Estimates, from a fitted model

Columns: ML-estimated Debye temperature [K]; ML-estimated incompressibility [GPa]; ML-estimated atomic volume Ω [Å³]
Ce0.04La0.96 | 140, 26.5, 37.6
Ni9S8 | 390, 113, 13.90
PrNiIn5 | 240, 70, 22.8
Gd2Ni7GePd2 | 330, 145, 14.37
TiY2O6 | 530, 150, 12.37
Tm3Cu9BiTe11 | 190, 44.4, 24.7
LuSiNi | 320, 129, 16.05
Li0.88Nb3O0.3N3.7 | 500, 248, 10.40
Fm-3m PrBr | 190, 38.6, 29.6
LaAg3Ru4O12 | 400, 198, 11.54
ScInGe | 300, 75, 20.3
Zr2Al4Mo3 | 430, 154, 16.64
Mo0.5Pt2.5 | 270, 275, 15.01
ScMn2Ge2 | 390, 104, 15.87
HfTiSnC | 390, 160, 15.85
PbCu2GeS4 | 260, 57, 20.8